Machine-learning estimates, not calculations

F substituting for O directly beside one Zn atom in place of a host Zr atom in HfZrO4 in Pc (an ordered alloy) was studied in surrogate HSE06, where its charge-conserving binding energy for F_O(+1) + Zn_Zr(-2) → F_O–Zn_Zr(-1) equals 0.84 eV.

Within ML-estimated HSE06, a fluorine interstitial paired with interstitial oxygen in zinc-blende SiGe (an ordered alloy) is found to have a binding energy associated with F_i(-1) + O_i(0) → F_i–O_i(-1) of 0.48 eV.

One K atom in an interstitial position directly beside the Sn-on-C substitution in C in Fd-3m was studied in estimated HSE06, where its binding energy for Sn_C(0) + K_i(+1) → Sn_C–K_i(+1) equals -0.07 eV.

Within ML-estimated HSE06, the first-neighbour pair formed by one As atom in place of a host B atom and the Ga-on-B substitution in cubic BN is found to have a complex binding energy for total charge -2 of 0.63 eV.

A complex of C on the Mo site and a F_i interstitial in bulk 2H-MoS2 was studied in ML-HSE06, where its energy lowering upon pairing, C_Mo(-1) + F_i(-1) → C_Mo–F_i(-2) equals -0.05 eV.

Within surrogate HSE06, As on Zr's site next to Te on O's site in monoclinic ZrO2 is found to have a binding energy (positive if they attract) (Fermi level at mid-gap) of 1.6 eV.

Within ML-HSE06, the Mg-on-Ga substitution adjacent to an extra Mn atom between lattice sites in zinc-blende GaAs is found to have a binding energy with the Fermi level at mid-gap of 0.58 eV.

Within surrogate HSE06, In in place of one Hf atom beside a B_Hf substitution in monoclinic HfO2 is found to have a binding energy (positive if they attract) (B_Hf(-3) + In_Hf(-1) → B_Hf–In_Hf(-4)) of -0.24 eV.